According to ML-r2SCAN, Mg3Rh2PdIn3 (P-62m) has an electronic DOS g(E_F) of 0.386 per eV per atom.
At the ML-HSE06 level, Li4Cd5Zn16Se21Cl4 (I-4m2) shows a predicted minimum direct band gap of 2.41 eV.
According to ML-r2SCAN with spin–orbit coupling, C16H10O2S (P-1) has a spin-splitting parameter α of the valence band of 0.0000 eV Å.
At the ML-r2SCAN+U level, Na2Sr6MnCrRu2O17 (P31m) shows an n-type DOS effective mass of 7.7 m_0.
At the ML-r2SCAN+rVV10 level, Rb2MnP2S6 (P21/c) shows a splitting between the lowest CB and the next like-spin CB of 0.01 eV.
At the ML-r2SCAN level, Ag2BeSnSe4 (P21) shows a minimum lattice thermal conductivity κ_min of 0.477 W/m·K.
According to ML-r2SCAN+rVV10 with HSE06 band edges, Fd-3m YRh2(100) on Pnma LaYO3(110) (remark: this method failed a lab check) has an E_F − E_v at the interface of 3.77 eV.
According to ML-r2SCAN+rVV10 shifted to the HSE06 gap, K2HfBr6 (potassium hexabromohafnate) (R-3) has an index of refraction at 589 nm for light polarized perpendicular to the c-axis of 1.93.
According to ML-r2SCAN, La2Pd4GeP3 (P-4m2) has an unscreened intraband plasma energy of 3.89 eV.
According to ML-r2SCAN, SnIrSe (P21/c) has a predicted minimum vertical band gap in the presence of SOC of 0.77 eV.
At the ML-r2SCAN level, ordered RaSn0.5Ge0.5TeO6 (P312) shows a highest zone-centre LO frequency of 725 cm^-1.
According to ML-r2SCAN, against HSE06's band edges, a H interstitial (H_i) in ordered inverse spinel zinc orthotitanate has a depth of the defect's deepest level from the nearer band edge of 0.62 eV.